At the ML-r²SCAN with hybrid band edges level, a-Lu$_{0.7}$Zr$_{0.3}$O$_{1.65}$ deposited on Si (remark: a learned potential made the glass; this method failed a lab check) shows an electron barrier of 1.70 eV.

At the ML-DFT-r2SCAN level, La$_4$Y$_6$Er$_5$S$_{20}$I$_2$Br$_3$ (001) in P4/mmm, tetragonal (from the bulk band edges) (remark: 4f levels left out) shows an ionization potential of 6.24 eV.